Estimates for ideal, clean interfaces

ML-estimated r2SCAN+rVV10 gives orthorhombic CaSnO₃(010) on top of orthorhombic SrBi₂Ta₂O₉(100) a work of separation of 2.02 J/m².
ML-estimated r2SCAN+rVV10 predicts that cubic LaZn(111) on top of cubic HfW₂(111) has a work of separation of 4.07 J/m².
ML-estimated r2SCAN+rVV10 predicts that trigonal PtTe₂(0001) on top of monoclinic ZrTe₃(001) has a work of separation of 0.33 J/m².
ML-estimated r2SCAN+rVV10 predicts that Re(0001) on Ta3N5(011) (pseudobrookite structure) (remark: this method failed its lab check) has a work of separation of 2.07 J/m².
ML-estimated r2SCAN+rVV10 gives tetragonal In(110) on top of cubic Gd₂Ti₂O₇(100) (remark: this method failed a lab check: work of separation) a work of separation of 0.72 J/m².
ML-estimated r2SCAN+rVV10 predicts that Pm-3m MgAu(111) on Pm-3m Ba3SnO(100) has a work of separation of 1.61 J/m².
ML-estimated r2SCAN+rVV10 predicts that Pm-3m MgAg(100) on I4/mcm Hf2Si(101) has a work of separation of 2.64 J/m².
ML-estimated r2SCAN+rVV10 gives Pm-3m TiIr3(111) on Pnma Fe3C(010) a work of separation of 5.2 J/m².
ML-estimated r2SCAN+rVV10 predicts that cubic YPt₃(100) on top of tetragonal Ti₅Si₄(001) has a work of separation of 5.28 J/m².
ML-estimated r2SCAN+rVV10 gives orthorhombic Ir₂Si(010) on top of cubic YIr₂(110) a work of separation of 4.71 J/m².
ML-estimated r2SCAN+rVV10 gives cubic TiNiSn(110) on top of cubic AlSb(110) a work of separation of 2.36 J/m².
ML-estimated r2SCAN+rVV10 gives cubic PrH₂(111) on top of cubic BaO(100) (remark: this method failed a lab check: work of separation) a work of separation of 0.51 J/m².
ML-estimated r2SCAN+rVV10 gives orthorhombic SrNbO₃(100) on top of rhombohedral LaCuO₃(101̄4) a work of separation of 5.91 J/m².
ML-estimated r2SCAN+rVV10 predicts that cubic Ag(100) on top of cubic V₃Si(100) has a work of separation of 2.59 J/m².
ML-estimated r2SCAN+rVV10 gives cubic Mo(100) on top of hexagonal V₂AlC(0001) a work of separation of 4.97 J/m².
ML-estimated r2SCAN+rVV10 predicts that orthorhombic CuSe₂(010) on top of hexagonal Ti(0001) has a work of separation of 4.06 J/m².
ML-estimated r2SCAN+rVV10 gives tetragonal Nb₃B₂(100) on top of orthorhombic Ti₃B₄(001) a work of separation of 4.02 J/m².
ML-estimated r2SCAN+rVV10 predicts that cubic TmMg(100) on top of orthorhombic La₂TiO₅(001) (remark: this method failed a lab check: work of separation) has a work of separation of 2.45 J/m².
ML-estimated r2SCAN+rVV10 gives orthorhombic Cu₃Sn(100) on top of orthorhombic V₆Si₅(010) a work of separation of 2.72 J/m².
ML-estimated r2SCAN+rVV10 gives cubic YH₂(110) on top of hexagonal SrAg₅(112̄1) a work of separation of 1.59 J/m².
ML-estimated r2SCAN+rVV10 predicts that hexagonal TaB₂(101̄1) on top of orthorhombic InVO₄(010) (remark: this method failed a lab check: work of separation) has a work of separation of 1.05 J/m².
ML-estimated r2SCAN+rVV10 gives Zr(0001) on top of Zr-terminated Zr₂SnC(0001) (211 MAX structure) (remark: this method has passed no lab check, and failed one on pairs that react) a work of separation of 3.48 J/m².
ML-estimated r2SCAN+rVV10 predicts that cubic RbF(100) on top of tetragonal Cu₂ZnGeTe₄(001) has a work of separation of 0.45 J/m².
ML-estimated r2SCAN+rVV10 predicts that R-3m NaTmS2(10-14) on Fm-3m Rb2Se(110) has a work of separation of 0.45 J/m².
ML-estimated r2SCAN+rVV10 gives Fm-3m Cu(100) on Pbcm PbO(100) (remark: this method failed a lab check: work of separation) a work of separation of 0.83 J/m².
ML-estimated r2SCAN+rVV10 predicts that Pb(111) on top of B-terminated MoB₂(0001) (rhombohedral MoB₂ structure) (remark: this method has passed no lab check, and failed one on pairs that react) has a work of separation of 1.52 J/m².
ML-estimated r2SCAN+rVV10 gives Ru(0001) on SiO2(001) (α-cristobalite structure) (remark: this method failed a lab check: a work of adhesion's change between two substrates) a work of separation of 2.11 J/m².
ML-estimated r2SCAN+rVV10 predicts that hexagonal NiSb(101̄0) on top of cubic Ca(100) has a work of separation of 2.13 J/m².
ML-estimated r2SCAN+rVV10 gives Fm-3m TaN(100) on Fm-3m GeTe(100) (remark: this method failed a lab check: work of separation) a work of separation of 1.75 J/m².
ML-estimated r2SCAN+rVV10 gives orthorhombic SrSn(001) on top of cubic CoSi₂(111) a work of separation of 1.62 J/m².
ML-estimated r2SCAN+rVV10 predicts that cubic YbHg(111) on top of hexagonal Ti₂AlC(0001) has a work of separation of 2.76 J/m².
ML-estimated r2SCAN+rVV10 predicts that cubic PdGa(110) on top of cubic SrZrO₃(100) (remark: this method failed a lab check: work of separation) has a work of separation of 1.3 J/m².